Estimates for ideal, clean interfaces

Within ML-predicted r2SCAN+rVV10, the orthorhombic SrGd2O4(001)/cubic rubidium bromide (110) interface is found to have a work of separation W_sep of 0.43 J m-2.